Approximate values: calculated results with some random noise added.

If you need the partition energy (inside Ge less inside Si) for interstitial sodium at the interface of germanium grown on (111)-oriented silicon (2D concentration of 1.95×10¹⁴ atoms per cm²), approximate DFT-HSE06 gives about -0.22 eV.
In this work, the migration barrier (in all three dimensions) for Si_i migration in ZnSe (zinc selenide) (2+ charge state) at the approximate DFT-HSE06 level is about 0.6 eV.
Approximate DFT-r2SCAN predicts the activation energy of diffusion for Ru-vacancy-assisted migration of Ru-site Mo in Ru (ruthenium) to be 5.37 eV.
Using approximate DFT-r2SCAN, we find that the transition level above valence band (-1/-2) for Na on Ca's site next to Na on Ca's site in CaF2 (Fm-3m) is 1.38 eV.
Note that the approximate r²SCAN+rVV10 with HSE06 band edges hole barrier for a 413 MAX phase AlTi4N3 (0001)/perovskite NdRhO3 (100) Schottky contact (remark: this method failed a lab check: a barrier's change between two metals on one substrate; 4f levels left out) is about 1.86 eV.
Checked the approximate DFT-r2SCAN segregation energy (from the interior of Ge) for Sn_Ge or Sn_Si at the Ge/Si0.25Ge0.75(001) heterointerface (2D concentration of 1.59×10¹⁴ atoms per cm²) (remark: the alloy is an ordered stand-in) and got about 0.0 eV.
Density functional theory with approximate DFT-r2SCAN puts the metastable transition level above valence band (-2/-3) for Ca on Y's site next to a vacancy of Y in cubic Y2O3 (Ia-3) at about 1.50 eV.
The approximate DFT-r2SCAN result for the migration barrier (in all three dimensions) of N migration by the vacancy mechanism in GeO2 (P3121, α-quartz, on O's site, paired with a vacancy of O, charge +1) (remark: r2SCAN's barrier changed by -0.34 eV from the smaller supercell to the larger, so it may not be converged in the cell's size; In r2SCAN a form with the empty site further from the guest, or the host further rearranged, lies up to 1.4 eV below the lowest compact form; The r2SCAN search in 243 sites also met a path whose top is at only about 2.0 eV) is 3.17 eV.
Within the approximate DFT-HSE06 approximation, the binding energy (positive if they attract) (between neutral defects) for Au on Si's site next to Ge on Si's site in diamond cubic Si (Fd-3m) takes the value about -0.1 eV.
Here the migration barrier (in all three dimensions) for Ru_i migration in bixbyite scandia (2+ charge state) (remark: At the highest saddle the closed shell isn't the lowest electronic state; If the spin changes on the way, to 2 unpaired electrons, the barrier in r2SCAN could be as low as 3.01 eV; If the spin changes on the way, to 2 unpaired electrons, the barrier in HSE06 could be as low as 3.08 eV) is given by approximate DFT-HSE06 as about 4.1 eV.
Note that the approximate r²SCAN with HSE06 band edges hole barrier for the interface between WIr3 and F-terminated diamond (100) (remark: this method failed its lab check) is 3.44 eV.
